This document contains no calculations or measurements, only machine-learned estimates of what each named method would give. Some random noise has been added.

The interface segregation energy (referenced to the dopant inside the semiconductor, negative if the best interface site attracts it) that ML-r2SCAN assigns to interstitial Zn located at the Si(001)/Zn (hcp) boundary (remark: an idealized interface) is -1.9 eV.
According to ML-r2SCAN, the segregation energy (final minus initial energy as the dopant leaves the semiconductor interior for the best interface site) for a substitutional S atom at the amorphous Zr0.6Tm0.4O1.54N0.17/Si(001) interface (remark: an idealized interface; a learned potential made the glass) equals -2.0 eV.
Here the cluster binding energy (isolated neutral vacancy and dopants minus the neutral cluster) for the dopant-decorated vacancy Bi3NV in silicon is given by ML-HSE06 as 7.78 eV.
With ML-HSE06, the pair binding energy for an interstitial Zr atom and Cr at an interstitial site in adjacent positions in the SiGe (F-43m) lattice (remark: all defects neutral) is 1.0 eV.
The ML-r2SCAN relaxed separation work for the CuAu(101)/YB6(111) (calcium hexaboride structure) boundary decorated with 4.3 H atoms per square nanometre (remark: not checked against measurements) is 1.08 J/m2.
If ML-HSE06 is used for Fe at an interstitial site taken up by a vacancy left by a missing O atom in SnO (P4/nmm), the resulting binding energy (energy released when two neutral defects form a neutral pair) is 0.3 eV.
Next is one Au atom in an interstitial position at the plane of contact between Sn and Si(110) (remark: an idealized interface), where ML-r2SCAN puts the energy of segregation (dopant at the optimal interface site minus dopant in the semiconductor) at -3.1 eV.
In this work, the relaxed work of separation (cost per unit area of detaching the film, with the impurity on the more favourable face) for a layer of W(110) on a substrate of B-ended CuAl2-type Mo2B(001) with a sheet density of 3.3e14 S atoms per cm² sandwiched between them (remark: not checked against measurements) at the ML-r2SCAN level is about 1.86 J/m2.
Turning to In(101) on La-ended X1 oxyorthosilicate-type La2SiO5(010) with a sheet density of 1.1e15 O atoms per cm² between them (remark: this method failed a lab check: a work of adhesion's change between two substrates), the ML-r2SCAN+rVV10 relaxed work of separation amounts to about 0.4 J/m².
The segregation energy (minimum dopant energy over interface sites minus its energy within the semiconductor) that ML-r2SCAN assigns to one B atom in place of a host Si atom at the interface of WSi2 on Si(001) (remark: an idealized interface) is about 0.2 eV.
Going by ML-r2SCAN, the segregation energy (best interface site versus semiconductor bulk, negative values favour pile-up) for interstitial Ru at the interface that Si(001) forms with amorphous Al0.6Si0.4O1.7 (remark: an idealized interface; a learned potential made the glass) should be -0.3 eV.
In ML-r2SCAN, the work of separation associated with zircon-type YVO4(100) coated with Au(111), with 2.2 atoms/nm² of O at the boundary (remark: not checked against measurements) is 0.4 J/m2.
